Please note that all values here are machine-learned estimates of the indicated method's results, not actual calculations or measurements. Some random noise has been added.

Within the estimated r2SCAN+rVV10 approximation, the relaxed separation work (lower of the values for leaving the impurity on the film or on the substrate) for the Ga(010)/4H-type SiC(11-20) junction incorporating B at 12.1 atoms per nm² (remark: this method failed its lab check) takes the value 1.9 J/m².
The estimated r2SCAN+rVV10 functional places the work of adhesion (energy per area to part the interface into relaxed surfaces, leaving the impurity where the energy is lower) for an interface holding Al at 0.60 monolayer coverage between Al(001) and VN(001) (remark: this method has passed no lab check, and failed one on pairs that react) at 1.5 J/m².
Question: For an interface holding C at an areal density of 6.2 nm^-2 between Ir(001) and Ta3N5(011) (remark: not checked against measurements), what is the relaxed adhesion energy (work per area to split the interface, minimized over which surface keeps the impurity) in estimated r²SCAN? Answer: about 1.3 J/m².
If estimated r²SCAN is used for Pb(111)/B-ended TaB2(0001) with 5.4 N atoms per square nanometre between film and substrate (remark: not checked against measurements), the resulting relaxed work of separation (impurity left on the energetically preferred surface) is 0.76 J/m².
With estimated r2SCAN+rVV10, the relaxed work of separation (impurity left on the energetically preferred surface) for a film of TiN(001) on TaSi2(10-11) with B at a coverage of 1/3 ML at the interface (remark: this method has passed no lab check, and failed one on pairs that react) is about 1.75 J/m².
This section concerns a layer of Au(111) on a substrate of Si-ended La2SiO5(010) with 13.7 Al atoms per square nanometre sandwiched between them (remark: not checked against measurements), whose relaxed work of separation (cost per unit area of detaching the film, with the impurity on the more favourable face) in estimated r²SCAN is 0.8 J/m².
Here the interfacial work of separation (both surfaces relaxed, impurity retained by the one that binds it more strongly) for the W(110)/Ti-ended Ti5Si3(0001) junction incorporating B at a coverage of 2/3 ML (remark: not checked against measurements) is given by estimated r²SCAN as about 4.9 J/m².
For reference, the estimated r²SCAN work of separation (relaxed separated slabs minus the joined interface, per unit area, with the impurity on its preferred side) for Cr(110) deposited over 1.0e15 atoms/cm² of P on VC(001) (remark: not checked against measurements) is 0.78 J/m².
Note on the Au(111)/B-ended W2B(001) interface after the addition of 1.2e15 H atoms per square centimetre (remark: this method has passed no lab check, and failed one on pairs that react): relaxed separation work with estimated r2SCAN+rVV10 is about 0.8 J/m².
Note that the estimated r²SCAN film-substrate work of separation (including relaxation, with the impurity remaining on the surface where it is more stable) for the Sn(100)/Mo-ended SrMoO3(001) junction incorporating 8.5 atoms of N per square nanometre (remark: not checked against measurements) is 0.2 J/m².
According to estimated r2SCAN+rVV10, the relaxed interfacial work of separation for the Pt(111)-on-MgO(110) interface carrying H at a dose of 1.0e15 cm^-2 (remark: this method failed a lab check: a work of adhesion's change between two substrates) equals 1.9 J/m².
Estimated r²SCAN puts the relaxed separation work for the Ag(111)/IrO2(100) stack with S at a coverage of 0.60 ML between the layers (remark: not checked against measurements) at 0.5 J/m².
For AgMg(110) deposited over a sheet density of 6.1e14 Cl atoms per cm² on GaN(10-10) (remark: not checked against measurements), we find the estimated r²SCAN work of separation after relaxation to be 0.72 J/m².
Note on In(101) on Al-ended Ta2AlC(0001) with B at an areal density of 13.3 nm^-2 where the two meet (remark: this method has passed no lab check, and failed one on pairs that react): relaxed separation work (lower of the values for leaving the impurity on the film or on the substrate) with estimated r2SCAN+rVV10 is 1.1 J/m².
What does estimated r²SCAN give for the work of separation of Pt(001)/PtCoO2(01-12) with 2.9 atoms of Cl per square nanometre between film and substrate (remark: not checked against measurements)? about 0.4 J/m².
The relaxed work of separation (cost per unit area of detaching the film, with the impurity on the more favourable face) that estimated r²SCAN assigns to the interface between Ag(001) and MoSi2(001) containing H at a coverage of 2/3 ML (remark: not checked against measurements) is about 1.1 J/m².
The estimated r2SCAN+rVV10 result for the work of separation of the Pt(001)/tetragonal zirconia-type HfO2(101) interface with 3.3 atoms/nm² of B (remark: this method failed a lab check: a work of adhesion's change between two substrates) is 1.88 J/m².
